Rough figures, taken from calculations and perturbed at random

| Formula | Space group | System | Functional | Remark | Result |
|---|---|---|---|---|---|
| monoclinic HfO2 | P21/c | C on O's site next to Ta on Hf's site | approximate hybrid DFT (HSE06) | - | binding energy (positive if they attract) (Fermi level at the conduction band's bottom) 0.02 eV |
| HfSiO4 | I41/amd | N on O's site next to interstitial H | approximate hybrid DFT (HSE06) | - | binding energy (positive if they attract) (N_O(-1) + H_i(+1) → N_O–H_i(0)) 2.17 eV |
| 2H-MoS₂ | - | molybdenum vacancy paired with the sulfur vacancy (VMo–VS) | approximate hybrid DFT (HSE06) | - | binding energy (positive if they attract) (v_Mo(0) + v_S(0) → v_Mo–v_S(0)) 2.03 eV |
| wurtzite GaN | P6₃mc | aluminum substitutional on gallium paired with an arsenic substitutional on nitrogen (AlGa–AsN) | approximate hybrid DFT (HSE06) | - | binding energy (positive if they attract) (between neutral defects) -0.08 eV |
| alpha-SnO | P4/nmm | vacancy of O next to a vacancy of O | approximate hybrid DFT (HSE06) | - | binding energy (positive if they attract) (between neutral defects) 0.59 eV |
| α-Al2O3 | R-3c | C on O's site next to Y on Al's site | approximate hybrid DFT (HSE06) | - | binding energy (positive if they attract) (C_O(+1) + Y_Al(0) → C_O–Y_Al(+1)) 0.85 eV |
| alpha-quartz SiO₂ | - | boron substitutional on silicon paired with a nitrogen substitutional on oxygen (BSi–NO) | approximate hybrid DFT (HSE06) | - | binding energy (positive if they attract) (between neutral defects) 1.59 eV |
| C | Fd-3m | Mg on C's site next to Sn on C's site | approximate hybrid DFT (HSE06) | - | binding energy (positive if they attract) (Mg_C(+1) + Sn_C(0) + h⁺ → Mg_C–Sn_C(+2)) 4.48 eV |
| cuprite Cu₂O | - | nitrogen substitutional on oxygen paired with a sodium substitutional on copper (NO–NaCu) | approximate hybrid DFT (HSE06) | - | binding energy (positive if they attract) (N_O(-1) + Na_Cu(0) → N_O–Na_Cu(-1)) -0.87 eV |
| HfZrO4 | Pc | W on Hf's site next to interstitial H, an ordered alloy | approximate hybrid DFT (HSE06) | some electrons of W_Hf–H_i(-3) may be the host's own | binding energy (positive if they attract) (W_Hf(-2) + H_i(-1) → W_Hf–H_i(-3)) 0.46 eV |
| β-Ga₂O₃ | - | tin substitutional on gallium paired with the gallium vacancy (SnGa–VGa) | approximate hybrid DFT (HSE06) | Sn_Ga–v_Ga can rearrange into a lower defect; v_Ga can rearrange into a lower defect | binding energy (positive if they attract) (Sn_Ga(+1) + v_Ga(-1) → Sn_Ga–v_Ga(0)) 0.53 eV |
| cubic CaF₂ | - | sodium substitutional on calcium paired with a native fluorine interstitial (Na_{Ca}–Fᵢ) | approximate hybrid DFT (HSE06) | - | binding energy (positive if they attract) (Na_Ca(-1) + F_i(0) → Na_Ca–F_i(-1)) 0.54 eV |
| 2H-WSe₂ | - | niobium substitutional on tungsten paired with an oxygen substitutional on selenium (NbW–OSe) | approximate hybrid DFT (HSE06) | - | binding energy (positive if they attract) (between neutral defects) 0.46 eV |
| beta-Si3N4 | P63/m | vacancy of Si next to interstitial H | approximate hybrid DFT (HSE06) | v_Si(-4) may not be converged; v_Si can rearrange into a lower defect | binding energy (positive if they attract) (Fermi level at the conduction band's bottom) 0.2 eV |
| monoclinic ZrO2 | P21/c | Al on Zr's site next to interstitial H | approximate hybrid DFT (HSE06) | - | binding energy (positive if they attract) (Al_Zr(0) + H_i(+1) → Al_Zr–H_i(+1)) 0.23 eV |
| antiferrodistortive SrTiO₃ | - | fluorine substitutional on oxygen paired with the oxygen vacancy (FO–VO) | approximate hybrid DFT (HSE06) | sensitive to the host's soft mode; the perfect host can distort, which the reference lacks | binding energy (positive if they attract) (F_O(+1) + v_O(+2) → F_O–v_O(+3)) -0.76 eV |
| 4H-SiC | - | gallium substitutional on silicon paired with a vanadium substitutional on silicon | approximate hybrid DFT (HSE06) | - | binding energy (positive if they attract) (Ga_Si(-1) + vanadium_Si(0) → Ga_Si–vanadium_Si(-1)) 0.57 eV |
| diamond cubic Si | Fd-3m | Bi on Si's site next to interstitial Ni | approximate hybrid DFT (HSE06) | - | binding energy (positive if they attract) (between neutral defects) -0.13 eV |
| diamond-cubic Ge | Fd-3m | Si on Ge's site next to interstitial H | approximate hybrid DFT (HSE06) | - | binding energy (positive if they attract) (Fermi level at the conduction band's bottom) 0.1 eV |
| zincite (ZnO) | - | magnesium substitutional on zinc paired with a lithium interstitial defect (Mg_{Zn}–Liᵢ) | approximate hybrid DFT (HSE06) | - | binding energy (positive if they attract) (between neutral defects) 0 eV |
| zinc-blende SiGe | - | arsenic substitutional on silicon paired with a boron substitutional on silicon (AsSi–BSi), chemically ordered alloy | approximate hybrid DFT (HSE06) | As_Si–B_Si(0) can rearrange into a lower defect; B_Si(-1) can rearrange into a lower defect | binding energy (positive if they attract) (between neutral defects) 1.17 eV |
| zinc-blende AlAs | F4̄3m | beryllium substitutional on aluminum paired with a beryllium substitutional on aluminum (BeAl–BeAl) | approximate hybrid DFT (HSE06) | - | binding energy (positive if they attract) (Be_Al(-1) + Be_Al(-1) → Be_Al–Be_Al(-2)) -0.05 eV |
| cassiterite (SnO₂) | - | fluorine substitutional on oxygen paired with a hydrogen interstitial defect (F_{O}–Hᵢ) | approximate hybrid DFT (HSE06) | - | binding energy (positive if they attract) (F_O(+1) + H_i(+1) → F_O–H_i(+2)) -0.1 eV |
| hexagonal La2O3 | P-3m1 | Y on La's site next to Y on La's site | approximate hybrid DFT (HSE06) | a level of Y_La(-1) may be missing | binding energy (positive if they attract) (Fermi level at the conduction band's bottom) 0.08 eV |
| MgO | Fm-3m | Li on Mg's site next to Na on Mg's site | approximate hybrid DFT (HSE06) | - | binding energy (positive if they attract) (Fermi level at mid-gap) -0.61 eV |
| wurtzite AlN | P63mc | O on N's site next to Y on Al's site | approximate hybrid DFT (HSE06) | - | binding energy (positive if they attract) (Fermi level at mid-gap) 0.29 eV |
| bixbyite In2O3 | Ia-3 | C on O's site next to Mo on In's site | approximate hybrid DFT (HSE06) | the host may rearrange around C_O–Mo_In(+8); C_O–Mo_In(+8) may not be converged; C_O(+5) may not be converged; a level of C_O–Mo_In may be missing | binding energy (positive if they attract) (C_O(+5) + Mo_In(+3) → C_O–Mo_In(+8)) -4.19 eV |
| ZB GaAs | - | antisite gallium on the arsenic sublattice paired with a tellurium substitutional on arsenic (GaAs–TeAs) | approximate hybrid DFT (HSE06) | - | binding energy (positive if they attract) (Ga_As(-2) + Te_As(+1) → Ga_As–Te_As(-1)) 0.61 eV |
| monoclinic InGaZnO₄ | P2/m | nitrogen substitutional on oxygen paired with a silicon substitutional on gallium (NO–SiGa), chemically ordered alloy | approximate hybrid DFT (HSE06) | N_O(+5) may not be converged | binding energy (positive if they attract) (Fermi level at the valence band's top) -3.07 eV |
| tetragonal ZrSiO₄ | I4₁/amd | fluorine substitutional on oxygen paired with the oxygen vacancy (FO–VO) | approximate hybrid DFT (HSE06) | - | binding energy (positive if they attract) (F_O(+1) + v_O(0) → F_O–v_O(+1)) 0.72 eV |
| cubic Y₂O₃ | Ia3̄ | oxygen vacancy paired with the oxygen vacancy (VO–VO) | approximate hybrid DFT (HSE06) | - | binding energy (positive if they attract) (v_O(0) + v_O(0) → v_O–v_O(0)) 0.3 eV |
| rutile GeO₂ | P4₂/mnm | arsenic substitutional on germanium paired with the oxygen vacancy (AsGe–VO) | approximate hybrid DFT (HSE06) | - | binding energy (positive if they attract) (As_Ge(+1) + v_O(0) → As_Ge–v_O(+1)) 1.24 eV |